Neural-network predictions for known or invented materials (not first-principles results)

We ran ML-DFT (r2SCAN) on neutral V_Cr in InCrSc2 (#123) (Cr-rich) and found that its defect formation energy is 0.8 eV.
We ran ML-r²SCAN with hybrid band edges on the a-Sc0.6Sr0.4O0.79N0.34/4H-SiC interface (remark: a learned potential made the glass; this method failed a lab check) and found that its conduction band offset (Sc0.6Sr0.4O0.79N0.34 minus 4H-SiC) is 0.0 eV.
When Cd(0001)/Sr-terminated SrHfO3(010) is calculated with ML-r²SCAN+rVV10 with HSE06 band edges, the Schottky barrier Φn is 2.7 eV.
When ZrS2 monolayer/NbS2 is calculated with ML-r²SCAN+rVV10 with HSE06 band edges (remark: this method failed a lab check), the Schottky barrier Φn is 1.1 eV.
We ran ML-DFT (r2SCAN) on Ru in dilute solid solution in fcc rhodium and found that its enthalpy of dissolution of the solute from its elemental form is 0.1 eV.
When CuAu(101)/NaTaO3(010) is calculated with ML-r²SCAN+rVV10 (remark: this method failed a lab check), the interfacial work of separation is 0.6 J/m².
We ran ML-r²SCAN with HSE06's shift on amorphous Si70C30 oxynitride with 36% N (remark: a learned potential made the glass; this method failed a lab check) and found that its estimated Tauc optical gap is 4.5 eV.
We ran ML-DFT (r2SCAN) on Ni2TiMg3 (#227) and found that its electrical resistivity at 300 K is 30 μΩ-cm.
When Pt(111)/Nb2C(0001) is calculated with ML-r²SCAN+rVV10 (remark: this method failed a lab check), the interfacial work of separation is 5.9 J/m².
We ran ML-DFT (r2SCAN) on PdY (#63) and found that its plasma frequency ωp is 4.7 eV.
We ran ML-r²SCAN+rVV10 on a film of hexagonal AlB2(0001) on tetragonal Li2CN2(101) (remark: this method failed a lab check) and found that its interfacial work of separation is 0.5 J/m².
We ran ML-r²SCAN+rVV10 on P4N4Cl8 (#86) and found that its modulus of rigidity (G) is 7 GPa.
When amorphous Ga43Te46As11 is calculated with ML-r²SCAN+rVV10 (remark: a learned potential made the glass), the ΔEf is -0.3 eV atom⁻¹.
We ran ML-hybrid DFT (HSE06) on F on O's site in Rb2WO4 (C2/m) (remark: further charges may be stable) and found that its charge-state transition level (0/-) referenced to the VBM is 5.3 eV.
We ran ML-r²SCAN+rVV10 on glassy Ni10Si82H8 (at.%, mass density 2.249 g cm⁻³) (remark: a learned potential made the glass) and found that its ΔEf is 0.2 eV atom⁻¹.
We ran ML-DFT (r2SCAN) on K5AgI4 (I4/mmm) and found that its bulk elastic modulus is 12 GPa.
We ran ML-r²SCAN+rVV10 on PbSrS2 (#166) and found that its E_form is -1.6 eV atom⁻¹.
When Ba6Rh2PtAg (P3m1) is calculated with ML-DFT (r2SCAN), the plasma frequency ωp is 2.1 eV.
We ran ML-DFT (r2SCAN) on Cu3BaAs2 (#12) and found that its modulus of rigidity (G) is 30 GPa.
When the (102) surface of Rb2CuCdF6 (P4/mmm) (from the bulk band edges) is calculated with ML-DFT (r2SCAN), the ionization potential (IP) is 5.7 eV.
When GaH18C10NO7 (#166) is calculated with ML-hybrid DFT (HSE06), the estimated band gap Eg is 6.2 eV.
We ran ML-DFT (r2SCAN) on a Zr3Nb gate on a-Al2O3 (remark: a learned potential made the glass) and found that its unrelaxed work of adhesion is 3.7 J/m².
When Sb on In's site in AgIn5Se8 (P-42m) is calculated with ML-r²SCAN+rVV10 with HSE06 band edges (remark: further charges may be stable), the charge-state transition level (+/0) referenced to the VBM is 0.6 eV.
We ran ML-r²SCAN+rVV10 on a film of cubic LiCl(100) on orthorhombic SrHfO3(001) (remark: this method failed a lab check) and found that its interfacial work of separation is 0.9 J/m².
When NiW3(PO4)6 (P1) is calculated with ML-r²SCAN+U and HSE06, the static k value is 10.
We ran ML-TASK on Zn2Ca2As3 (#12) and found that its estimated band gap Eg is 0.8 eV.
When amorphous Si56Ta28Ti16 oxynitride with 39% N is calculated with ML-DFT (r2SCAN) (remark: a learned potential made the glass), the formation energy E_f is -2.1 eV atom⁻¹.
When Cd3Y2Ba4Se10 (#36) is calculated with ML-r²SCAN+rVV10, the valence-band hole effective mass is 1.0 mₑ.
When MgLi2Ge2TeO9 (#2) is calculated with ML-DFT (r2SCAN), the static k value is 11.
We ran ML-r²SCAN and HSE06 on Li19Zr11N21 (Cmc21) and found that its ε∞ is 6.3.
We ran ML-DFT (r2SCAN) on the Ag3Ti7(11-23) surface (#186) and found that its E_surf is 1.8 J/m².
When PdAgTa10 (#4) is calculated with ML-DFT-PBEsol, the electrical resistivity at 300 K is 64 μΩ-cm.